Rough figures, taken from calculations and perturbed at random

With approximate HSE, we obtain for Zn on Al's site next to interstitial H in alpha-Al2O3 [R-3c] a binding energy (positive if they attract) (Fermi level at the conduction band's bottom) of 0 eV.
Calculations on a nearest-neighbor B_Ga–C_Ga pair in hexagonal GaN with approximate HSE yield a binding energy (positive if they attract) (B_Ga(0) + C_Ga(+2) → B_Ga–C_Ga(+2)) of 1.4 eV.
With approximate HSE, we obtain for a nearest-neighbor Si_Hf–W_Hf pair in monoclinic HfO2 [P21/c] a binding energy (positive if they attract) (Si_Hf(-1) + W_Hf(-1) → Si_Hf–W_Hf(-2)) of -0.25 eV.
Calculations on a nearest-neighbor Al_Zr–Ca_Zr pair in monoclinic ZrO2 [P21/c] with approximate HSE (remark: the host may rearrange around Al_Zr–Ca_Zr(0); the host may rearrange around Ca_Zr(0)) yield a binding energy (positive if they attract) (between neutral defects) of 0.59 eV.
Calculations on a nearest-neighbor C_Si–Cl_i pair in Si-I with approximate HSE (remark: the host may rearrange around C_Si–Cl_i(0)) yield a transition level above valence band (+1/0) of 1.24 eV.
Calculations on a nearest-neighbor Y_Al–Vac_N pair in 2H-AlN with approximate HSE (remark: at or just beyond a band edge in HSE06) yield a transition level above valence band (-2/-3) of 5.48 eV.